Surrogate-model predictions

Fm-3m LaTe(100) on P-3m1 MgCl2(0001); ML-estimated r2SCAN+rVV10 (remark: this method failed a lab check: work of separation); work of interfacial separation: 0.23 J/m^2
P21/m ZrTe3(001) on Imma NiFe2O4(100) [spinel (110)]; ML-estimated r2SCAN+rVV10 (remark: this method failed a lab check: work of separation); work of interfacial separation: 0.53 J/m^2
TiAl (001) (P4/mmm) on a ZnS (101̄0) (P6₃mc) substrate; ML-estimated r2SCAN+rVV10 (remark: this method failed a lab check: work of separation); work of interfacial separation: 2.8 J/m^2
ScPt₃ (111) (Pm3̄m) on a Zr (0001) (P6₃/mmc) substrate; ML-estimated r2SCAN+rVV10; work of interfacial separation: 4.69 J/m^2
Pnma HfSi(001) on I-42d CaGeN2(110); ML-estimated r2SCAN+rVV10 (remark: this method failed a lab check: work of separation); work of interfacial separation: 2.23 J/m^2
ThNi₂ (101̄0) (P6/mmm) on a ZrRu (110) (Pm3̄m) substrate; ML-estimated r2SCAN+rVV10; work of interfacial separation: 4.31 J/m^2
Fm-3m SnTe(100) on Pna21 CdP2(010); ML-estimated r2SCAN+rVV10; work of interfacial separation: 0.55 J/m^2
Be(0001) on Ti-ended Ti5Si3(0001) (Mn5Si3 structure); ML-estimated r2SCAN+rVV10 (remark: this method has passed no lab check, and failed one on pairs that react); work of separation (WoS): 3.1 J/m^2
CoB (110) (Pnma) on a SiSe₂ (010) (Ibam) substrate; ML-estimated r2SCAN+rVV10 (remark: this method failed a lab check: work of separation); work of interfacial separation: 0.9 J/m^2
NdCd (111) (Pm3̄m) on a Ta₅N₆ (0001) (P6₃/mcm) substrate; ML-estimated r2SCAN+rVV10; work of interfacial separation: 3.45 J/m^2
Ir₃Si (101) (I4/mcm) on a NbAs₂ (001) (C2/m) substrate; ML-estimated r2SCAN+rVV10; work of interfacial separation: 3.91 J/m^2
LaMg₃ (100) (Fm3̄m) on a TaRu (110) (P4/mmm) substrate; ML-estimated r2SCAN+rVV10; work of interfacial separation: 2.58 J/m^2